ML-r2SCAN+rVV10 gives P212121 KAs(001) on Pm-3m Ca3BiN(100) an interface dipole potential step ΔV of -1.02 eV.